Compound	Space group	Theory	Conduction-band effective mass [mₑ]
Br4 Zr1	P2/c, monoclinic	ML-r²SCAN+rVV10	3.7
C3H4Cl2CuB2S	P21/c, monoclinic	ML-r²SCAN+rVV10	4.4
Li4 Se4 Zr1	C2/m, monoclinic	ML-r2SCAN	0.63
KAsH	P21/m	ML-r²SCAN+rVV10	0.34
C26H28N6	P-1, triclinic	ML-r²SCAN+rVV10	5.5
C8H9IO2	Cmc21	ML-r²SCAN+rVV10	4.3
Rh2Si2O7	I-4m2	ML-r²SCAN+U	1.29
Br16 Cs1 K6 Na1 Rb8	P-1, triclinic	ML-r²SCAN+rVV10	0.39
K3Ba2NpS6	Pa-3	ML-r2SCAN	8.8
Al3 Gd2 In1 Nb2 O16	Cmmm, orthorhombic	ML-r2SCAN	2.8
In1 Li1 S3 Zn1	R3m, rhombohedral	ML-r2SCAN	0.28
Hg1 S4 Y2	Pnma, orthorhombic	ML-r²SCAN+rVV10	0.62
C28H32NiP2S2	P-1, triclinic	ML-r²SCAN+rVV10	10.4
C18H19BrO2	P21, monoclinic	ML-r²SCAN+rVV10	7.1
KBiSe2	P63/mmc	ML-r²SCAN, without spin-orbit coupling, over all directions	0.235
Ac1 Na1 O7 Ta2	P4/mmm, tetragonal	ML-r2SCAN	0.50
B6 H6 N4 Se2	Amm2, orthorhombic	ML-r²SCAN+rVV10	0.75
Cl8 Ga2 V1	C2/c, monoclinic	ML-r²SCAN+U+rVV10	0.78
Be2 F8 Rb1 Y1	C2/m, monoclinic	ML-r2SCAN	0.68
Ge4 O12 Pb1 Sr3	R32, rhombohedral	ML-r2SCAN	0.67
Be1 O12 W6	R-3, rhombohedral	ML-r2SCAN	5.5
Ba6 S5 Te1	C2/m, monoclinic	ML-r²SCAN+rVV10	0.44
Ba3AlO4F	Pnma	ML-r2SCAN	1.07
F1 Sb1 Sr2	I41/amd, tetragonal	ML-r2SCAN	0.35
K1 La2 Nb1 O6	C2/m, monoclinic	ML-r2SCAN	3.1
Ba5 Br1 O12 V3	P63/m, hexagonal	ML-r2SCAN	16.1
Cs7 Na1 O6 Zn2	P-1, triclinic	ML-r2SCAN	0.43
Cu2 O3 S4 Sn1 Ti2	P21/m, monoclinic	ML-HSE06 + spin-orbit coupling	1.02
FrZnPo	Pmma	ML-r²SCAN+rVV10	0.228
Rb2 S5 U2	Cmce, orthorhombic	ML-r²SCAN+rVV10	9.8
C1 Li1 Na1 O3	P-62m, hexagonal	ML-r2SCAN	0.73
As2 Nb1 O8 Rb1	I-4, tetragonal	ML-r2SCAN	1.88